Estimated by a model fitted to DFT

compound & method & work per unit area to separate the interface into two free surfaces [J/m2] \\
\hline
YSe(100) with a HfC(100) overlayer & ML-predicted r²SCAN+rVV10 & 1.13 \\
Al(111) with a Fe3Al2Si4(010) overlayer & ML-predicted r²SCAN+rVV10 & 2.37 \\
Mo(100) with a Mg(0001) overlayer & ML-predicted r²SCAN+rVV10 & 2.68 \\
P63mc AlN(10-10) on Pna21 MgSiN2(120) & ML-predicted r²SCAN+rVV10 & 4.79 \\